Note: every value here is a machine-learned estimate of the named method's result; none was calculated or measured. Some random noise has been added.

The ML-HSE06 prediction for the sequential binding energy (energy with which the preformed neutral cluster holds one further neutral interstitial) of the defect in silicon made by adding the Mo interstitial to a vacancy decorated with four Ga on adjacent substitutional sites is about 1.70 eV.
The ML-HSE06 result for the cumulative binding energy of a vacant site bordered by one Si and one Zn in substitutional positions in Ge (remark: all defects neutral) is about 0.77 eV.
For the pairing energy for neutral defects (positive = bound) for a Be_Ge-Re_Ge pair in zinc-blende Si0.5Ge0.5 (ordered alloy phase), the ML-HSE06 value is about 0.2 eV.
[ML-HSE06] The interstitial detachment energy (cost of moving the added interstitial far from the cluster, all species neutral) for Mo at an interstitial site added to a single As3V defect in Ge is 2.6 eV.
Property: association energy for neutral pair from neutral constituents (isolated defects minus complex); system: the Sb–B complex (Sb_C–B_i) in zinc-blende SiC; ML-HSE06 value: -0.3 eV.
[ML-r²SCAN+rVV10] The relaxed separation work for the interface between Cu(001) and calcite-type MgCO$_3$(10$\bar{1}$4) containing 10.9 Ti atoms per square nanometre (remark: this method failed a lab check: a work of adhesion's change between two substrates) is 2.4 J/m^2.
The association energy for neutral pair from neutral constituents (energy cost of separating the pair) obtained with ML-HSE06 for a Fe substitutional on Ce paired with interstitial N in ceria (CeO<sub>2</sub>) (#225) is about 2.57 eV.
Method: ML-r²SCAN; property: segregation energy (dopant energy at the best interface site minus that inside the semiconductor); structure: S on the Si sublattice at the interface of Si(111) with an overlayer of V$_4$As$_3$ (remark: an idealized interface); value: -2.15 eV.
